Machine-learning estimates, not calculations

We ran surrogate r2SCAN+rVV10 on a tetragonal silver aluminum selenide (101)/rock-salt magnesium oxide (100) stack and found that its interface separation energy is 0.73 J m⁻².

When a hexagonal technetium(10-10)/tetragonal neodymium oxytelluride (103) stack is calculated with surrogate r2SCAN+rVV10 (remark: this method failed a lab check: work of separation), the interface separation energy is 1.81 J m⁻².